Machine-learning estimates, not calculations

Q: What does ML-HSE06 give for a single In vacancy directly beside Zr occupying one In site in zinc-blende InP (remark: shallow levels aren't counted)?
A: The +1/0 level, VBM-referenced is 0.26 eV.

Task: estimate the estimated HSE06 result for aluminum at a silicon site paired with a scandium atom occupying a silicon site in α-quartz SiO2 (remark: shallow levels aren't counted).
Answer: thermodynamic charge transition level (-1/-2) from the valence band 3.29 eV

Q: What does ML-predicted HSE06 give for Re at a Mo site next to Sn substituting for Mo in molybdenite (MoS2) in P63/mmc (remark: shallow levels aren't counted)?
A: The transition level above valence band (0/-1) is 0.25 eV.

Task: estimate the estimated HSE06 result for the N_O-S_O complex in wurtzite ZnO (remark: shallow levels aren't counted).
Answer: transition level above valence band (0/-1) 1.61 eV

Task: estimate the surrogate HSE06 result for Sb replacing a Ge atom beside C at a Ge site in diamond-cubic Ge in Fd-3m (remark: shallow levels aren't counted).
Answer: transition level above valence band (+1/0) 0.64 eV

Q: What does surrogate HSE06 give for Ga on La's site next to Li on Al's site in rhombohedral LaAlO3 (remark: shallow levels aren't counted)?
A: The transition level above valence band (0/-1) is 1.06 eV.

Task: estimate the surrogate HSE06 result for an empty Zr lattice site in the first coordination shell of the As_O substitutional defect in HfZrO4 in Pc (an ordered alloy) (remark: shallow levels aren't counted).
Answer: (-3/-5) level measured from the valence band maximum 3.71 eV

Q: What does ML-predicted HSE06 give for substitutional bismuth on the carbon sublattice paired with chromium at a silicon site in 4H-SiC (remark: shallow levels aren't counted)?
A: The transition level for +3/+2 relative to the VBM is 0.11 eV.

Task: estimate the ML-predicted HSE06 result for Ba at a Zn site paired with La replacing a Ga atom in InGaZnO4 in P2/m (an ordered alloy) (remark: shallow levels aren't counted).
Answer: (+1/0) level measured from the valence band maximum 0.54 eV

Q: What does estimated HSE06 give for substitutional Br on the O sublattice beside a B atom occupying a Cu site in Cu2O in Pn-3m (remark: shallow levels aren't counted)?
A: The ε(+2/+1) referenced to the valence band edge is 0.09 eV.

Q: What does surrogate HSE06 give for the Y_Ga-Zn_Ga complex in β-Ga2O3 (remark: shallow levels aren't counted)?
A: The energy of the 0/-1 transition above the valence band top is 1 eV.

Q: What does ML-HSE06 give for interstitial Cu immediately neighbouring substitutional Cd on the Hf site in monoclinic HfO2 (remark: shallow levels aren't counted)?
A: The transition level above valence band (0/-1) is 3.05 eV.

Task: estimate the ML-predicted HSE06 result for a single Fe interstitial paired with a single S atom replacing O at nearest-neighbour distance in C-type Y2O3 (remark: shallow levels aren't counted).
Answer: +3/+2 ionization level above the VBM 1.27 eV

Q: What does estimated HSE06 give for the nearest-neighbour configuration of As occupying one N site and substitutional Y on the Ga site in wurtzite GaN (remark: shallow levels aren't counted)?
A: The transition level for +2/+1 relative to the VBM is 0.12 eV.

Q: What does ML-HSE06 give for a complex of an indium atom occupying a silicon site and a Sc_Si substitution in hafnon, HfSiO4 (remark: shallow levels aren't counted)?
A: The thermodynamic charge transition level (0/-1) from the valence band is 0.93 eV.

Q: What does ML-HSE06 give for a nearest-neighbor pair of interstitial Be and B substituting for Zr in monoclinic ZrO2 in P21/c (remark: shallow levels aren't counted)?
A: The ε(+1/-1) − E_V is 4.22 eV.